# Neural-network predictions for known or invented materials

## amorphous Si91Zr9 oxynitride with 28% N
ML-r2SCAN+rVV10 results
remark: a learned potential made the glass
formation energy per atom (E_form): -2.39 eV atom⁻¹

## amorphous Ca0.63Si0.37O1.01N0.24
ML-r2SCAN+rVV10 results
remark: a learned potential made the glass
formation energy per atom (E_form): -2.86 eV atom⁻¹

## amorphous C20Si46H34 at 1.793 g/cm³
ML-r2SCAN+rVV10 results
remark: a learned potential made the glass
formation energy per atom (E_form): 0.14 eV atom⁻¹

## amorphous Ta2O5-HfO2-Al2O3 (molar ratio 31.6:52.9:15.4)
ML-r2SCAN+rVV10 results
remark: a learned potential made the glass
formation energy per atom (E_form): -3.30 eV atom⁻¹

## amorphous WO3-SiO2-Ta2O5-La2O3 (molar ratio 42.8:31.4:15.7:10.1)
ML-r2SCAN+rVV10 results
remark: a learned potential made the glass
formation energy per atom (E_form): -2.81 eV atom⁻¹

## amorphous Ga2O3-ZrO2-SiO2 (molar ratio 60:24:16)
ML-r2SCAN+rVV10 results
remark: a learned potential made the glass
formation energy per atom (E_form): -2.37 eV atom⁻¹

## amorphous P2O5/Ga2O3-doped SnO2 (5.4 mol% P2O5 and 2.2 mol% Ga2O3)
ML-r2SCAN+rVV10 results
remark: a learned potential made the glass
formation energy per atom (E_form): -1.80 eV atom⁻¹

## amorphous Si45B42Hf13
ML-r²SCAN results
remark: a learned potential made the glass
formation energy per atom (E_form): 0.06 eV atom⁻¹

## amorphous Zr74F26 (ρ = 2.260 g/cm³)
ML-r2SCAN+rVV10 results
remark: a learned potential made the glass
formation energy per atom (E_form): -0.95 eV atom⁻¹

## amorphous S64Zr36
ML-r2SCAN+rVV10 results
remark: a learned potential made the glass
formation energy per atom (E_form): -1.64 eV atom⁻¹

## amorphous Si63La20Ti11Ba6 oxide
ML-r2SCAN+rVV10 results
remark: a learned potential made the glass
formation energy per atom (E_form): -3.21 eV atom⁻¹

## amorphous Al51Mg49 oxynitride with 47% N
ML-r2SCAN+rVV10 results
remark: a learned potential made the glass
formation energy per atom (E_form): -2.12 eV atom⁻¹

## amorphous In2O3-WO3-SnO2 (21 mol% WO3 and 17.7 mol% SnO2, balance In2O3)
ML-r2SCAN+rVV10 results
remark: a learned potential made the glass
formation energy per atom (E_form): -1.86 eV atom⁻¹

## amorphous Fe77Nb16C7
ML-r²SCAN results
remark: a learned potential made the glass
formation energy per atom (E_form): 0.16 eV atom⁻¹

## amorphous SrO-HfO2 (molar ratio 56:44)
ML-r2SCAN+rVV10 results
remark: a learned potential made the glass
formation energy per atom (E_form): -3.47 eV atom⁻¹

## amorphous Te77S12Sb11
ML-r2SCAN+rVV10 results
remark: a learned potential made the glass
formation energy per atom (E_form): 0.07 eV atom⁻¹

## amorphous ZnO-Ta2O5-SiO2-In2O3 (molar ratio 50.6:19.6:22.8:7)
ML-r2SCAN+rVV10 results
remark: a learned potential made the glass
formation energy per atom (E_form): -2.46 eV atom⁻¹

## amorphous Si0.68Ca0.32O0.64N0.69
ML-r2SCAN+rVV10 results
remark: a learned potential made the glass
formation energy per atom (E_form): -2.12 eV atom⁻¹

## amorphous Ta75Ti25
ML-r²SCAN results
remark: a learned potential made the glass
formation energy per atom (E_form): 0.16 eV atom⁻¹

## amorphous In2O3-ZrO2-SiO2 (molar ratio 42.9:30:27.1)
ML-r2SCAN+rVV10 results
remark: a learned potential made the glass
formation energy per atom (E_form): -2.45 eV atom⁻¹

## amorphous Nb2O5-La2O3 (molar ratio 69:31)
ML-r2SCAN+rVV10 results
remark: a learned potential made the glass
formation energy per atom (E_form): -3.17 eV atom⁻¹

## amorphous Al12Te52S36
ML-r2SCAN+rVV10 results
remark: a learned potential made the glass
formation energy per atom (E_form): -0.22 eV atom⁻¹

## amorphous Si0.77B0.13Ba0.1ON0.56
ML-r2SCAN+rVV10 results
remark: a learned potential made the glass
formation energy per atom (E_form): -2.21 eV atom⁻¹

## amorphous B0.4C0.55H0.05 (ρ = 2.500 g/cm³)
ML-r2SCAN+rVV10 results
remark: a learned potential made the glass
formation energy per atom (E_form): 0.40 eV atom⁻¹

## amorphous Sc2O3-Ta2O5 (molar ratio 58:42)
ML-r2SCAN+rVV10 results
remark: a learned potential made the glass
formation energy per atom (E_form): -3.45 eV atom⁻¹

## amorphous Ni58Si42
ML-r²SCAN results
remark: a learned potential made the glass
formation energy per atom (E_form): -0.40 eV atom⁻¹

## amorphous Ti53Se37Sn10
ML-r2SCAN+rVV10 results
remark: a learned potential made the glass
formation energy per atom (E_form): -0.77 eV atom⁻¹

## amorphous SnO2-Ga2O3-MgO-WO3 (molar ratio 76.1:8.7:8.7:6.5)
ML-r2SCAN+rVV10 results
remark: a learned potential made the glass
formation energy per atom (E_form): -1.88 eV atom⁻¹

## amorphous Hf0.41Zr0.36La0.23O1.3N0.39
ML-r2SCAN+rVV10 results
remark: a learned potential made the glass
formation energy per atom (E_form): -3.23 eV atom⁻¹

## amorphous Mo77H23 (ρ = 2.113 g/cm³)
ML-r2SCAN+rVV10 results
remark: a learned potential made the glass
formation energy per atom (E_form): 0.34 eV atom⁻¹

## amorphous S59As17Sb16Al8
ML-r2SCAN+rVV10 results
remark: a learned potential made the glass
formation energy per atom (E_form): -0.30 eV atom⁻¹

## amorphous Y56Co32Al12 oxynitride with 50% N
ML-r2SCAN+rVV10 results
remark: a learned potential made the glass
formation energy per atom (E_form): -2.21 eV atom⁻¹